Estimated by a model fitted to DFT

Formula & Theory & Remark & Interfacial work of separation [J m-2] \\
\hline
hexagonal NbN(10$\bar{1}$1) on a cubic CdS(110) substrate & surrogate r²SCAN+rVV10 & this method failed a lab check: work of separation & 2.14 \\
Cs$_{2}$GeF$_{6}$(110) on a GaO$_{2}$H(100) substrate & surrogate r²SCAN+rVV10 & - & 0.38 \\
LuS(100) on a Ba$_{2}$HfS$_{4}$(001) substrate & surrogate r²SCAN+rVV10 & this method failed a lab check: work of separation & 0.81 \\
cubic CdS(110) on a VFeSb(110) substrate & surrogate r²SCAN+rVV10 & - & 1.92 \\
CaS(100) on a LaCuOSe(102) substrate & surrogate r²SCAN+rVV10 & - & 1 \\
CuAl(11$\bar{2}$) on a TiRu(100) substrate & surrogate r²SCAN+rVV10 & - & 4.51 \\
cubic TaN(100) on a BeS(100) substrate & surrogate r²SCAN+rVV10 & this method failed a lab check: work of separation & 1.51 \\
NiSi$_{2}$(110) on a NdAlO$_{3}$(11$\bar{2}$0) substrate & surrogate r²SCAN+rVV10 & this method failed a lab check: work of separation & 1.39 \\
Mo(110) on a NaI(110) substrate & surrogate r²SCAN+rVV10 & this method failed a lab check: work of separation & 0.85 \\
P4/mmm Sr2Nb5O9(001) on Pnma LaAsTe(101) & surrogate r²SCAN+rVV10 & this method failed a lab check: work of separation & 1.17 \\
Ag2BaSnSe4(010) with a magnesium(10-10) overlayer & surrogate r²SCAN+rVV10 & this method failed a lab check: work of separation & 1.19 \\
Ni$_{3}$P(100) on a NiSb$_{2}$(101) substrate & surrogate r²SCAN+rVV10 & - & 2.23 \\
α-W(111) on a NiB(110) substrate & surrogate r²SCAN+rVV10 & - & 5.05 \\
HfN(100) on a Ca$_{3}$SiO(001) substrate & surrogate r²SCAN+rVV10 & this method failed a lab check: work of separation & 0.82 \\
Ti$_{4}$O$_{5}$(100) on a RbHoS$_{2}$(11$\bar{2}$0) substrate & surrogate r²SCAN+rVV10 & this method failed a lab check: work of separation & 1.34 \\
rhombohedral CuAlO$_{2}$(01$\bar{1}$2) on a LiZnN(110) substrate & surrogate r²SCAN+rVV10 & - & 0.91 \\
V$_{3}$Sb(110) on a Sm(0001) substrate & surrogate r²SCAN+rVV10 & - & 3.34 \\
HfGeTe$_{4}$(010) on a ZrMo$_{2}$O$_{8}$(001) substrate & surrogate r²SCAN+rVV10 & - & 0.26 \\
V$_{2}$C(110) covered by Sr(001) & surrogate r²SCAN+rVV10 & this method has passed no lab check, and failed one on pairs that react & 2.01 \\
AgMg(110) on SnO2(100) (rutile structure) & surrogate r²SCAN+rVV10 & this method failed a lab check: a work of adhesion's change between two substrates & 1.84 \\
BaMoO$_{4}$(001) on a BaO(100) substrate & surrogate r²SCAN+rVV10 & - & 0.64 \\
CsBr(110) on a ZnGa$_{2}$O$_{4}$(110) substrate & surrogate r²SCAN+rVV10 & - & 0.53 \\
MgGeN$_{2}$(100) on a CaS(100) substrate & surrogate r²SCAN+rVV10 & - & 0.89 \\
RbSmO$_{2}$(0001) on a TbPO$_{4}$(100) substrate & surrogate r²SCAN+rVV10 & - & 0.54 \\